| Formula | Symmetry | Method | Formation energy [eV/atom] |
|---|---|---|---|
| tetragonal ordered Mg₀.₂Cd₀.₈Te | I4̄m2 | ML-r2SCAN | -0.66 |
| cubic SnZrSrRaO₆ | F4̄3m | ML-HSE06 | -2.80 |
| NiPd2Pt9 | P4/mmm | ML-r2SCAN | -0.04 |
| InLaO | P-3m1 | ML-r2SCAN+rVV10 | -2.21 |